Task: estimate the ML-r2SCAN+rVV10 result for a (001) slab of Ba$_4$PtP (P2/m).
Answer: surface energy 0.31 J/m2

Task: estimate the ML-r2SCAN+rVV10 result for a (011) slab of TlGaSnI$_3$ (P2$_1$/m).
Answer: surface energy 0.21 J/m2

Q: What does ML-r2SCAN give for a (10$\bar{1}$4) slab of Mg$_4$AuZn$_3$ (R$\bar{3}$m)?
A: The surface energy is 0.87 J/m2.

Task: estimate the ML-r2SCAN+rVV10 result for the (01-1) surface of AgSeF2 (P-1).
Answer: surface energy 0.32 J/m2

Q: What does ML-r2SCAN give for the (02-21) surface of Rh2Ge3Se3 (R-3)?
A: The surface energy is 1.08 J/m2.

Task: estimate the ML-r2SCAN+rVV10 result for a (301) slab of In$_4$TeBi$_4$ (I4/m).
Answer: surface energy 0.42 J/m2

Task: estimate the ML-r2SCAN result for the (121) surface of La2Ga3Al5 (Ibam).
Answer: surface energy 0.86 J/m2

Task: estimate the ML-r2SCAN result for a (11$\bar{2}$) slab of Zr$_4$GaSi$_4$ (C2/m).
Answer: surface energy 1.51 J/m2

Task: estimate the ML-r2SCAN result for the (111) surface of Zn5Si6 (Pmma).
Answer: surface energy 0.92 J/m2

Q: What does ML-r2SCAN give for a (001) slab of YZr$_4$N$_6$ (Cmcm)?
A: The surface energy is 1.72 J/m2.

Task: estimate the ML-r2SCAN result for a (101) slab of TaMnCo (Imma).
Answer: surface energy 2.82 J/m2

Task: estimate the ML-r2SCAN result for a (01$\bar{1}$5) slab of Ca$_3$Y$_6$Al$_4$Ga$_2$Co$_{21}$ (R$\bar{3}$m).
Answer: surface energy 1.63 J/m2

Q: What does ML-r2SCAN give for a (011) slab of Y$_6$Sc$_3$As$_2$P$_4$ (Cmcm)?
A: The surface energy is 1.18 J/m2.

Q: What does ML-r2SCAN give for a (10$\bar{1}$7) slab of CsRb$_7$Br$_2$ (R$\bar{3}$m)?
A: The surface energy is 0.07 J/m2.

Task: estimate the ML-r2SCAN result for a (110) slab of MnNiAl$_2$ (P4$_2$/mnm).
Answer: surface energy 1.77 J/m2

Task: estimate the ML-r2SCAN result for the (10-13) surface of Zr2Mn3C5 (P63/mmc).
Answer: surface energy 2.23 J/m2

Task: estimate the ML-r2SCAN+U result for a (010) slab of Ni$_3$MoO$_6$ (P2$_1$/c).
Answer: surface energy 1.05 J/m2

Q: What does ML-r2SCAN+rVV10 give for a (01$\bar{1}$2) slab of K$_2$TaN$_2$F (P$\bar{3}$m1)?
A: The surface energy is 0.60 J/m2.

Task: estimate the ML-r2SCAN result for a (111) slab of Ca$_4$Sb$_3$Al (Pmm2).
Answer: surface energy 0.59 J/m2

Task: estimate the ML-r2SCAN+D4 result for a (2$\bar{1}$$\bar{1}$1) slab of LiTa$_2$Se$_6$ (P$\bar{3}$1m).
Answer: surface energy 0.20 J/m2

Task: estimate the ML-r2SCAN result for a (010) slab of ZrTi$_3$Nb$_2$Ga$_2$O$_{16}$ (P$\bar{1}$).
Answer: surface energy 0.99 J/m2

Q: What does ML-r2SCAN+rVV10 give for a (210) slab of AgPaO$_3$ (Pm$\bar{3}$m)?
A: The surface energy is 1.20 J/m2.

Q: What does ML-r2SCAN give for a (110) slab of In$_5$Ga$_{21}$Pd$_{10}$ (Pnna)?
A: The surface energy is 0.86 J/m2.

Task: estimate the ML-r2SCAN+rVV10 result for a (100) slab of K$_2$HgTe$_2$ (I$\bar{4}$2d).
Answer: surface energy 0.30 J/m2

Task: estimate the ML-r2SCAN result for a (121) slab of Sc$_3$Ta$_2$Fe$_8$La$_2$ (I$\bar{4}$).
Answer: surface energy 1.55 J/m2

Q: What does ML-r2SCAN give for a (130) slab of Nd$_6$P$_4$Te (Cmcm)?
A: The surface energy is 0.76 J/m2.

Q: What does ML-PBEsol give for a (230) slab of AgCu$_2$GaSe$_4$ (Pmn2$_1$)?
A: The surface energy is 0.36 J/m2.

Task: estimate the ML-r2SCAN result for a (100) slab of VW$_6$N$_{10}$ (Pmn2$_1$).
Answer: surface energy 2.43 J/m2

Task: estimate the ML-r2SCAN result for a (010) slab of Ac$_3$Pb$_4$ (Cmcm).
Answer: surface energy 0.62 J/m2

Q: What does ML-r2SCAN give for the (01-12) surface of Ta2Ni3Si (R-3m)?
A: The surface energy is 2.80 J/m2.

Q: What does ML-LDA give for the (21-30) surface of Y5Tl3 (P63/mcm)?
A: The surface energy is 1.22 J/m2.

Task: estimate the ML-r2SCAN result for a (120) slab of MnIr$_3$In (P2$_1$/c).
Answer: surface energy 1.78 J/m2